Machine-learning estimates, not calculations

Q: What does ML-predicted HSE06 give for the nearest-neighbour pair of one Be atom in an interstitial position and a vacant Zr site in monoclinic ZrO2 in P21/c?
A: The binding energy (positive if they attract) (v_Zr(-4) + Be_i(+2) → v_Zr–Be_i(-2)) is 4.09 eV.

Task: estimate the estimated r2SCAN result for diffusing Cd interstitials, q = +2 in LaAlO3 (rhombohedral).
Answer: kinetic barrier to long-range diffusion 1.15 eV

Q: What does ML-estimated HSE06 give for lutetium substituting for beryllium next to a missing beryllium atom in wurtzite BeO?
A: The fixed-charge binding energy (q = -3) is 0.14 eV.

Task: estimate the ML-estimated r2SCAN result for interstitial Co [-1] in zinc-blende ZnSe.
Answer: rate-limiting migration barrier 0.59 eV

Q: What does estimated HSE06 give for a Fe atom at an interstitial site next to a N_i interstitial in Si-I?
A: The binding energy, neutral complex from neutral partners is 1.46 eV.

Q: What does ML-predicted HSE06 give for P on the O sublattice in the first coordination shell of one W atom in place of a host La atom in A-La2O3?
A: The binding energy (positive if they attract) (between neutral defects) is 3.02 eV.

Q: What does ML-HSE06 give for In on Hf's site next to Y on Hf's site in m-HfO2 (remark: shallow levels aren't counted)?
A: The (0/-2) level measured from the valence band maximum is 1.13 eV.

Task: estimate the estimated hybrid DFT (HSE06) result for a pair made of sulfur on the oxygen site and interstitial vanadium in beta-Ga₂O₃.
Answer: pair binding energy (> 0 is attractive) for Fermi level at the host's own trapped hole's level -2.28 eV